Estimates for ideal, clean interfaces

ML-estimated r2SCAN+rVV10 gives TiAl(101) on HoS(100) an ideal work of separation of 1.68 J/m^2.
ML-estimated r2SCAN+rVV10 predicts that P63/mmc VP(10-10) on Fm-3m ZrN(100) has an ideal work of separation of 1.93 J/m^2.
ML-estimated r2SCAN+rVV10 predicts that Pm-3m FeCo(110) on Cmcm YGe(111) has an ideal work of separation of 2.72 J/m^2.
ML-estimated r2SCAN+rVV10 gives Cr3C(010) on Pb2OClF(001) (remark: this method failed a lab check: work of separation) an ideal work of separation of 1.68 J/m^2.
ML-estimated r2SCAN+rVV10 predicts that AlB2-type YSi2(10-11) on Cr3C(011) has an ideal work of separation of 3.46 J/m^2.
ML-estimated r2SCAN+rVV10 gives YMg(100) on TiSi2(010) (Cmcm) an ideal work of separation of 3.02 J/m^2.
ML-estimated r2SCAN+rVV10 predicts that tetragonal MoO2(101) on TiAl(110) has an ideal work of separation of 3.14 J/m^2.
ML-estimated r2SCAN+rVV10 predicts that Pd2Si(10-10) on CdAs2O6(10-11) (remark: this method failed a lab check: work of separation) has an ideal work of separation of 1.67 J/m^2.
ML-estimated r2SCAN+rVV10 gives TiRu(100) on Pd(110) an ideal work of separation of 5.56 J/m^2.
ML-estimated r2SCAN+rVV10 predicts that Ca(110) on NaCl(110) (remark: this method failed a lab check: work of separation) has an ideal work of separation of 0.75 J/m^2.
ML-estimated r2SCAN+rVV10 gives LaPb3(110) on Zn2PN3(100) (remark: this method failed a lab check: work of separation) an ideal work of separation of 1.1 J/m^2.
ML-estimated r2SCAN+rVV10 predicts that Pm-3m Ni3Si(110) on Fm-3m Ir2P(111) has an ideal work of separation of 4.75 J/m^2.
ML-estimated r2SCAN+rVV10 gives MnAs(10-10) on Ta2GaC(0001) an ideal work of separation of 3.21 J/m^2.
ML-estimated r2SCAN+rVV10 gives cubic LaAlO3(110) on Sb2S3(101) an ideal work of separation of 0.74 J/m^2.
ML-estimated r2SCAN+rVV10 gives Zr(10-10) on Ag2O(100) (remark: this method failed a lab check: work of separation) an ideal work of separation of 5.74 J/m^2.
ML-estimated r2SCAN+rVV10 predicts that Pnma Cr3C(001) on P-3m1 Ni2In3(10-10) has an ideal work of separation of 3.83 J/m^2.
ML-estimated r2SCAN+rVV10 predicts that WN(10-10) on Pt2Si(100) has an ideal work of separation of 1.07 J/m^2.
ML-estimated r2SCAN+rVV10 predicts that CoGe(001) on BaCeO3(001) (remark: this method failed a lab check: work of separation) has an ideal work of separation of 1.73 J/m^2.
ML-estimated r2SCAN+rVV10 gives WC(10-10) on LuPd(100) an ideal work of separation of 4.49 J/m^2.
ML-estimated r2SCAN+rVV10 gives Pd13Te3(111) on MoB2(10-14) an ideal work of separation of 3.1 J/m^2.
ML-estimated r2SCAN+rVV10 predicts that Al(111) on Ni2In3(10-10) has an ideal work of separation of 2.38 J/m^2.
ML-estimated r2SCAN+rVV10 gives HoTl(110) on bcc W(100) an ideal work of separation of 3.75 J/m^2.
ML-estimated r2SCAN+rVV10 predicts that ThCl4(001) on PbClF(001) has an ideal work of separation of 0.25 J/m^2.
ML-estimated r2SCAN+rVV10 gives NiB(111) on HoMg(100) an ideal work of separation of 3.36 J/m^2.